Estimated by a model fitted to DFT

{"formula": "TiSe(10-10)/TaSi2(0001) interface", "xc": "ML-estimated r²SCAN+rVV10", "work per unit area to separate the interface into two free surfaces [J/m²]": 2.12}
{"formula": "Ti2GaC(0001)/NdMg2(100) interface", "xc": "ML-estimated r²SCAN+rVV10", "work per unit area to separate the interface into two free surfaces [J/m²]": 2.84}